At the ML-r²SCAN level, a (110) slab of β-Mn-type Mo3Al2C shows a surface energy of 2.22 J/m2.

At the ML-r²SCAN level, a (100) slab of Li4AgAu3Ge4S16 (P2_1/c, No. 14) shows a surface energy of 0.17 J/m2.

At the ML-r2SCAN+rVV10 level, a (0001) slab of Li6SeS3 (R-3, No. 148) shows a surface energy of 0.39 J/m2.

According to ML-r2SCAN+rVV10, a (100) slab of LaRuSi3 (I4mm, No. 107) has a surface energy of 1.54 J/m2.

According to ML-r²SCAN, the (1-12) surface of Ba3Dy8SnSe16 (P-1) has a surface energy of 0.49 J/m2.

According to ML-r²SCAN, a (210) slab of Na2RuO6 (P4_2/mnm, No. 136) has a surface energy of 0.33 J/m2.

According to ML-r²SCAN, a (001) slab of Hf3Os2Au2 (I4/mmm, No. 139) has a surface energy of 1.35 J/m2.

According to ML-r²SCAN, the (10-2) surface of Lu2B4O9 (P-1) has a surface energy of 0.96 J/m2.